formula	functional	ideal work of separation (unrelaxed) [J m-2]
PbI₂ monolayer on a ZrSiSe electrode	ML-r2SCAN+rVV10	0.21